Approximate values from a learned model for possibly hypothetical materials:

ML-r2SCAN+rVV10 with HSE06 band edges run on tetragonal tin monoxide (001) on orthorhombic SrGd2O4(001) (remark: 4f levels left out) finished: valence band discontinuity ΔEv (positive if higher in SnO) = 2.3 eV
ML-hybrid DFT (HSE06) run on C14H20Co3Ta22O10 [P-1, #2] finished: estimated E_gap = 0.0 eV